Output of a DFT surrogate

* Ca2Ti2SnSiO10 (space group C2): ML-r2SCAN predicted band gap 3.39 eV
* O12SnV4 (space group C2/c): ML-r2SCAN predicted band gap 2.85 eV
* Al3C4ClHf6Sc2 (space group P-6m2): ML-r2SCAN predicted band gap 0.00 eV
* Au5Mg3 (space group Cmmm): ML-r2SCAN predicted band gap 0.00 eV
* NaCoTaO4 (space group R3): ML-r²SCAN+U predicted band gap 3.20 eV
* La10N3Si8 (space group P-62m): ML-r2SCAN predicted band gap 0.00 eV
* AsCs3Sb7Sn6Ta9 (space group P4/mmm): ML-r²SCAN+rVV10 predicted band gap 0.00 eV
* BaCu2O2 (space group I4_1/amd): ML-r²SCAN+U predicted band gap 1.83 eV
* BaTh5P6 (space group Pmmm): ML-r2SCAN predicted band gap 0.00 eV
* As2Cs4IrNaSi (space group P2_1/m): ML-r2SCAN predicted band gap 0.42 eV
* C9Cl6KSc8Zr4 (space group C2/m): ML-r2SCAN predicted band gap 0.00 eV
* Sr3Ca4Mg (space group P4/mmm): ML-r2SCAN predicted band gap 0.00 eV